Estimates, from a fitted model

For each compound: ML-estimated enthalpy of formation [eV/atom]; ML-estimated Debye temperature θ_D [kelvin]; ML-estimated highest zone-centre phonon frequency [cm⁻¹]; ML-estimated bulk modulus K [GPa]
Pd7F -0.26 278 259 180
Pr3As11 -0.74 262 252 64
Ag3V3Tl2Te12 -0.24 130 278 25.1
Tl3Dy5 -0.48 168 141 59
Fe5CrO8 -1.79 539 670 185
Ti0.49In0.51O1.9009 -2.62 529 814 210
Al7Nb -0.25 536 371 101
NiCl2O6 -0.31 310 1211 28.1